All values below are estimates from a machine-learned model of what the named method would give, not calculations or measurements. Some random noise has been added.

With the surrogate HSE06 functional, the binding energy Eb (positive means attraction) for neutral defects for the (F_{i}–Fe_{Si}) defect complex in Si works out to 1.0 eV.
Question: For a bismuth–lithium defect pair (Bi_Si–Li_i) in Si, what is the pair binding energy (neutral defects, energy released on pairing) in surrogate HSE06? Answer: -0.1 eV.
The entry for vanadium at an interstitial site attached to a cluster of one N substituted next to a vacancy in diamond-cubic Ge records the surrogate HSE06 neutral-interstitial binding energy as 4.16 eV.
For the incremental interstitial binding energy of a monovacancy with two Si substituted in its first shell in germanium with the Ta interstitial attached (remark: all defects neutral), surrogate HSE06 yields 3.4 eV.
The surrogate HSE06 functional places the binding energy Eb (neutral pair from neutral constituents, energy cost of separating the pair) for a magnesium–chlorine defect pair (Mg_Ge–Clᵢ) in diamond-cubic Ge at 1.8 eV.
As for an interstitial Ta atom next to substitutional Mg (Ta(i)–Mg(Si)) in Si (elemental silicon), the binding energy (neutral defects, positive = bound) with surrogate HSE06 comes out at 2.1 eV.
At the surrogate HSE06 level, the binding energy of the complex for neutral pair from neutral constituents (positive = bound) for the nitrogen-iron pair (Nᵢ–Feᵢ) in Si is 1.69 eV.
Property: pair binding energy (neutral defects, isolated defects minus complex); system: O_Si-Zr_Ge in zinc blende Si0.5Ge0.5 (long-range-ordered alloy); surrogate HSE06 value: 3.46 eV.
Question: For interstitial Na next to interstitial Pd in zinc-blende SiGe (F-43m, an ordered alloy), what is the pairing energy for neutral pair from neutral constituents (> 0 is attractive) in surrogate HSE06? Answer: 1.30 eV.
Evaluating the E<sub>b</sub> (energy cost of separating the pair) for neutral defects for substitutional Ti next to a C interstitial defect in Ge with surrogate HSE06 gives 2.4 eV.
Using surrogate HSE06, we find that the stepwise interstitial binding energy for interstitial Hf bound to the dopant-decorated vacancy P4V in diamond cubic silicon (remark: all defects neutral) is 2.3 eV.
